A fitted model's guesses for possibly hypothetical materials (not first-principles results):

ML-r²SCAN run on MgTi electrode on a-ZrO₂ (remark: a learned potential made the glass) finished: unrelaxed work of separation = 2.71 J/m^2
ML-r²SCAN run on HfCa electrode on a-Al₂O₃ (remark: a learned potential made the glass) finished: unrelaxed work of separation = 2.76 J/m^2